ML-r²SCAN predicts that GeRuCO$_{6}$ [No. 162] has a largest atomic moment of 1.01 μB. ML-r2SCAN+rVV10 shifted to the HSE06 gap gives K$_{3}$Y$_{3}$ZrGe$_{2}$Se$_{12}$ [No. 4] a direct absorption at 589 nm of 0.0 per μm.